Crystal	Symmetry	Functional	Static dielectric constant ε0
Ba3Sr4O7	Immm, orthorhombic	ML-hybrid DFT (HSE06)	36.0
Sc3AsO7	C222_1, orthorhombic	ML-DFT (r2SCAN)	21.8
BaSrLi2Cu2O4	P222_1, orthorhombic	ML-r²SCAN and HSE06	12.3
C18H36N8O8S2	R3c, rhombohedral	ML-r²SCAN+rVV10 and HSE06	3.75
BaMgVF6	Cccm, orthorhombic	ML-r²SCAN+U and HSE06	7.8
TiGe2O4	P4_2/mbc, tetragonal	ML-DFT (r2SCAN)	47.1
Eu2FeH6	Fm-3m	ML-r²SCAN+U and HSE06	10.6
SrAl2Te4	P4/nbm, tetragonal	ML-r²SCAN and r²SCAN+rVV10	10.1